Neural-network predictions for possibly hypothetical materials (not simulated directly):

Within ML-r2SCAN with HSE06 band edges, a film of OsB2 on GaN(10-10) (remark: this method failed a lab check) is found to have a φBn of 0.6 eV.